Throughout this document, values are a machine-learned model's estimates of what the named functional would produce, not calculations or measurements. Some random noise has been added.

Checked the estimated HSE06 interstitial detachment energy (cost of moving the added interstitial far from the cluster, all species neutral) for one Hf atom in an interstitial position added to a single Se2V defect in Si and got about 2.35 eV.
The estimated HSE06 functional places the pair binding energy (energy of the isolated neutral defects minus that of the neutral pair) for the first-neighbour pair formed by an extra Zr atom between lattice sites and the O interstitial in SiO2 at 7.1 eV.
For the pairing energy (isolated neutral defects minus neutral pair, positive if bound) of the Co interstitial and P substituting for S side by side in WS2 (P63/mmc), estimated HSE06 yields 1.65 eV.
When an interface between ZrMo2 and Si(110) containing the As_Si substitutional defect (remark: an idealized interface) is treated with estimated r2SCAN, the interfacial segregation energy is -0.7 eV.
Here the defect-defect binding energy for the Li_i defect immediately neighbouring one Mg atom in place of a host Si atom in α-quartz SiO2 (remark: all defects neutral) is given by estimated HSE06 as 6.6 eV.
If estimated r2SCAN is used for an interface between Sn and Ge(001) containing the Na interstitial (remark: an idealized interface), the resulting best-site segregation energy (interface minus semiconductor interior) is -1.9 eV.
For reference, the estimated r2SCAN+rVV10 relaxed interfacial work of separation for Al(111) on CrB-type VB(101) with 4.4 atoms/nm² of F trapped beneath the film (remark: this method has passed no lab check, and failed one on pairs that react) is 3.0 J/m2.
Density functional theory with estimated r2SCAN puts the segregation energy (dopant energy at the best interface site minus that inside the semiconductor) for the Sc/Si(001) interface with Sb on the Si sublattice (remark: an idealized interface) at about -1.1 eV.
Estimated best-site segregation energy (interface minus semiconductor interior) for the amorphous Y0.6B0.4O1.5/Si(001) interface with a single Ga atom replacing Si (remark: an idealized interface; a learned potential made the glass) (estimated r2SCAN): about 0.0 eV.
The estimated HSE06 functional places the neutral complex binding energy for the 1NN complex of the Pd interstitial with an interstitial Sc atom in GaP at 0.97 eV.
The estimated HSE06 result for the neutral binding energy (referenced to the two isolated neutral defects, positive if pairing is favoured) of a complex of the H_i defect and Al occupying one Ge site at nearest-neighbour separation in SiGe is 1.7 eV.
Using estimated HSE06, we find that the neutral complex binding energy for one Se atom in place of a host Sb atom and the O-on-Sb substitution in adjacent positions in the GaSb (F-43m) lattice is 0.4 eV.
The estimated r2SCAN result for the work of separation (relaxed separated slabs minus the joined interface, per unit area, with the impurity on its preferred side) of the W(110)-on-ZrN(001) (rock salt structure) interface carrying Cr at 6.0 atoms per nm² (remark: not checked against measurements) is 3.2 J/m².
Question: For Au(001) deposited over a sheet density of 9.2e14 P atoms per cm² on Pd2Si(0001) (Fe2P structure) (remark: this method has passed no lab check, and failed one on pairs that react), what is the relaxed separation work in estimated r2SCAN+rVV10? Answer: 1.64 J/m².
